Estimates, from a fitted model

Columns: ML-estimated elastic constant C11 [GPa]; ML-estimated Debye temperature [K]; ML-estimated thermal conductivity [W/(cm K)]; ML-estimated hardness [gigapascals]
GaPPd$_2$ 190, 250, 0.142, 4.37
intermetallic Ta$_5$Pb$_3$ 210, 191, 0.062, 3.17
Mo3Sb5.64Te1.36 178, 276, 0.0385, 4.30
strontium manganese vanadium oxide Sr$_3$Mn$_3$V$_2$O$_{11}$ 153, 430, 0.0227, 6.2
lithium yttrium chloride LiYCl$_4$ 43.6, 242, 0.0143, 0.89
Sr$_4$TiPO 80, 253, 0.0089, 2.82
vanadium copper manganese oxide VCu$_{1.66}$Mn$_{5.34}$O$_{12}$ 184, 445, 0.0256, 8.2
ZrSiSe$_4$ 93, 224, 0.0175, 3.03